# Predictions of a model fitted to DFT for real and hypothetical materials

Compound & Space group & System & Functional & Remark & Result \\
\hline
ScAsO4 & Cmmm & neutral O vacancy, O-rich & ML-r²SCAN & - & formation energy 3.21 eV \\
β-Al1.25In0.5Ga0.25O3–β-Ga2O3 heterointerface grown on β-AlGaO3(001) & - & - & an ML model of a dielectric-dependent hybrid+SOC & this method failed a lab check & hole barrier from the first layer into the second -0.01 eV \\